Machine-learning estimates for materials that may not exist (not first-principles results):

formula & symmetry & theory & average interband dielectric loss factor ε″ over the 800–2500 nm band \\
\hline
Zr$_3$SiN & #63 & ML-r2SCAN & 29 \\
Ba$_2$Bi$_2$O$_5$ & #123 & ML-r2SCAN & 3 \\
La$_2$Pt & #62 & ML-r2SCAN & 38 \\
CaAu$_2$Zn$_2$ & #139 & ML-r2SCAN & 35 \\
Ba$_3$P$_8$Pd$_{12}$Rh$_{16}$ & #139 & ML-r2SCAN & 41 \\
Y$_3$AlN$_2$ & #194 & ML-r2SCAN & 14 \\
La$_2$Al$_3$FeIr$_6$ & #8 & ML-r2SCAN & 41 \\
LaGaSi & #14 & ML-r2SCAN & 34 \\
Y$_6$As$_5$Se & #12 & ML-r2SCAN+rVV10 & 0 \\
Nb$_6$AuGa & #148 & ML-r2SCAN & 58 \\
Ca$_4$ZrMo$_3$N$_8$ & #166 & ML-r2SCAN & 11 \\
LaAgGa2 & Pnma & ML-r2SCAN & 36 \\
La$_4$C$_2$S & #166 & ML-r2SCAN & 11 \\
PtAg$_4$Au$_7$ & #2 & ML-r2SCAN & 26 \\
TaCu$_2$Ga$_2$ & #139 & ML-r2SCAN & 28 \\
Ba$_8$Mg$_8$Pt$_2$Rh$_7$ & #111 & ML-r2SCAN & 29 \\